Values estimated by a neural network for known or invented materials:

With ML-r2SCAN meta-GGA, we obtain for B1 Lu1 Se4 Sr1 in Pnma a formation energy of -1.50 eV per atom.
Calculations on ordered Cd₀.₅Zn₀.₅O in Pmc2₁ with ML-r2SCAN meta-GGA yield a hole mass of 1.68 m_e.
With ML-r2SCAN meta-GGA, we obtain for Ce3Th9Sn4O32 in P31m a shear modulus of 78 GPa.
Calculations on Li4 O5 W1 in P2₁/c (temperature: 300) with ML-r2SCAN meta-GGA yield a mean lattice thermal conductivity with one isotope of each element at 300 K by the Boltzmann equation in r2SCAN of 2.95 W/(m K).
With ML-r2SCAN meta-GGA, we obtain for As2 Co1 Rh1 Zr2 in Pm an electron effective mass of 2.47 electron masses.
Calculations on the ZnₓMg₁₋ₓSe (x = 0.75)/AlₓGa₁₋ₓSb (x = 0.4375) heterojunction, pseudomorphic on In₀.₈₁₂₅Al₀.₁₈₇₅P(110) with ML-HSE06 with spin–orbit coupling (remark: this method failed a lab check) yield a hole barrier from the first layer into the second of -2.01 eV.
Calculations on (Ca,Ge)Ox-inserted amorphous SiO₂/HfO₂ (inserted cations: 50% Ca, 50% Ge) with ML-r2SCAN meta-GGA (remark: a learned potential made the glass; this method failed a lab check; the HfO2 is largely crystalline) yield a threshold shift of -0.467 V.
With ML-r2SCAN meta-GGA, we obtain for Ca2 O4 Th1 in Pbam a hole mass of 2.98 m_e.
With ML-r²SCAN+rVV10, we obtain for amorphous N-Se-Te (39 at.% Se and 15 at.% Te, balance N) (remark: a learned potential made the glass) a formation energy of 0.02 eV/atom.
Calculations on monolayer MoTe₂ in contact with Ni(111) with ML-r²SCAN+rVV10 with HSE06 band edges (remark: this method failed a lab check) yield an electron barrier of 0.71 eV.
With ML-r²SCAN with HSE06's shift, we obtain for amorphous B-doped La₂O₃ (18 cation % B) (remark: a learned potential made the glass; this method failed a lab check) a predicted Tauc gap of 5.13 eV.
With ML-r2SCAN meta-GGA, we obtain for Au8 Ba4 In3 Ni2 Sn3 in Pmma a formation energy of -0.56 eV per atom.
With an ML model of the study of a defect (r²SCAN, against HSE06's band edges), we obtain for promethium on the calcium site in Ca3 Si4 in P6₃/m (remark: further charges may be stable) a defect's formation energy in mid-gap, under the growth that favours it of 0.19 eV.
With ML-r2SCAN meta-GGA, we obtain for Ba1 Ga1 O2 Pt1 Sr1 in P4/nmm a predicted band gap of 0.00 eV.
With an ML model of the study of adsorption in HSE06+D4 (starting from r²SCAN's structures), we obtain for the (100) surface of Mg3MnIn9FeAg6 in Fd-3m an adsorption energy of C by HSE06+D4 of 3.75 eV.
Calculations on Si2Te3 in P1 with ML-r2SCAN meta-GGA yield a shear modulus of 5.2 GPa.
Calculations on NiAl(110) in contact with La₂SiO₅(1̄01) with ML-r²SCAN+rVV10 with HSE06 band edges yield an electron barrier of 2.58 eV.
With ML-r²SCAN+rVV10, we obtain for amorphous C-Cu (4 at.% Cu, balance C, 3.090 g/cc) (remark: a learned potential made the glass) a formation energy of 0.57 eV/atom.
With ML-r2SCAN meta-GGA, we obtain for Ca1 Co1 In2 Ir5 Pd4 in Pmma a phonon-limited resistivity at 300 K of 35.5 μΩ cm.
With ML-r2SCAN meta-GGA, we obtain for La2ZnCoO6 in P21/c (remark: without LO-TO splitting) a highest zone-center phonon of 645 cm⁻¹.
With ML-r²SCAN+rVV10 with HSE06 band edges, we obtain for monolayer MoSe₂ in contact with MoSi₂(110) (remark: this method failed a lab check) an electron barrier of 0.55 eV.
Calculations on a (101̄) slab of Pb1 Rb1 S6 Ta1 Ti1 in P2₁/m with ML-r²SCAN+rVV10 yield an ionization energy of 5.11 eV.
Calculations on the Pd(Sc) alloy at 650 K with ML-r2SCAN meta-GGA yield a free energy of segregation to grain boundaries of -0.06 eV.
Calculations on the InAs₁₋ₓPₓ (x = 0.75)/In₀.₈₇₅Al₀.₀₆₂₅Ga₀.₀₆₂₅P heterojunction, pseudomorphic on InP(001) with ML-HSE06 with spin–orbit coupling (remark: this method failed a lab check) yield an electron barrier from the first layer into the second of 0.20 eV.
Calculations on the neutral molybdenum vacancy in magnesium molybdate in P2/c (molybdenum-rich environment) with ML-r²SCAN+U yield a formation energy of 13.27 eV.
Calculations on Ca6La2V2CoO16 in R-3 with ML-r²SCAN+U yield a predicted band gap of 1.69 eV.
With an ML model of a learned potential, we obtain for amorphous As82Y18 oxynitride with 10% N a density of 4.07 g/cm³.
With ML-r²SCAN on a learned potential's paths, we obtain for barium vacancy diffusion in Ba3 Ge2 Zn1 in Pnma (path: the easiest) a migration barrier of 0.57 eV.
Calculations on As5 Cd2 In1 Se1 Si2 Zn1 in P1 with ML-HSEsol yield a static dielectric constant of 12.1.
Calculations on Ni on Mg's site in MgCd2ZnSe4 in I-4 (in the growth that favours it most) with ML-r²SCAN+rVV10 with HSE06 band edges (remark: further charges may be stable) yield a formation energy with Fermi level in mid gap of 0.54 eV.
Calculations on GaAs0.0625P0.75Sb0.1875/Si0.75Ge0.25 on Ge(001) with ML-HSE06 with spin–orbit coupling (remark: this method failed a lab check) yield a hole barrier from the first layer into the second of -0.03 eV.
Calculations on tetragonal MnAl(201) deposited on tetragonal CuAlSe₂(101) with ML-r²SCAN+rVV10 with HSE06 band edges (remark: this method failed a lab check) yield an electron barrier of 1.07 eV.